Approximate values: calculated results with some random noise added.

Based on approximate HSE06, the metastable transition level above valence band (0/-1) for La on Hf's site next to N on O's site in monoclinic HfO2 (P21/c) (remark: La_Hf–N_O(0) has rearranged away from the named sites; the host may rearrange around La_Hf–N_O(0)) is estimated at about 2.60 eV.
The approximate r2SCAN data give the metastable transition level above valence band (0/-1) for the F-Al pair (F_O–Al_Si) in hafnon (HfSiO4) as 5.96 eV.
The approximate r2SCAN functional places the metastable transition level above valence band (-1/-2) for the Sr-Si pair (Sr_Hf–Si_Hf) in ordered Hf0.5Zr0.5O2 (Pc, monoclinic, modeled as an ordered alloy) at 1.4 eV.
The approximate HSE06 prediction for the metastable transition level above valence band (-2/-3) of the C-C pair (C_O–C_O) in ordered Hf0.5Zr0.5O2 (Pc, monoclinic, modeled as an ordered alloy) (remark: a level of C_O–C_O may be missing) is about 5.78 eV.
System: the H-H pair (H_i–H_i) in Si2N2O (Cmc2_1, orthorhombic); functional: approximate r2SCAN; metastable transition level above valence band (+2/+1): about 2.92 eV.
Within approximate r2SCAN, the metastable transition level above valence band (0/-1) for Mg on C's site next to S on C's site in C (Fd-3m) comes to about 4.29 eV.
We report the approximate r2SCAN metastable transition level above valence band (+1/0) for the S-Li pair (S_O–Li_Ga) in monoclinic Ga2O3 as 1.25 eV.
Property: metastable transition level above valence band (-1/-2); system: the N-Al pair (N_O–Al_Zr) in monoclinic ZrO2; approximate HSE06 value: about 2.57 eV.
Approximate HSE06 metastable transition level above valence band (+1/0) for the vacancy-As pair (V_Cd–As_Te) in CdTe (remark: the host may rearrange around As_Te–v_Cd(0); As_Te–v_Cd can rearrange into a lower defect): about 0.46 eV.
If approximate r2SCAN is used for Si on Ga's site next to interstitial O in beta-Ga2O3 (C2/m), the resulting metastable transition level above valence band (+1/0) is 2.0 eV.
The approximate HSE06 metastable transition level above valence band (0/-1) for P on Si's site next to a vacancy of Hf in HfSiO4 (I41/amd) (remark: P_Si–v_Hf can rearrange into a lower defect) is about 1.38 eV.
